compound & method & remark & Young's modulus [GPa] \\
\hline
a-B$_{53}$H$_{47}$ (at.%, 1.620 g/cm3) & ML-r2SCAN+rVV10 & a learned potential made the glass & 100 \\